Q: What does ML-r2SCAN+rVV10 give for a-GeSbSe (atomic ratio Ge:Sb:Se = 23:13:64) (remark: a learned potential made the glass)?
A: The formation energy relative to the pure elements is -0.20 eV/atom.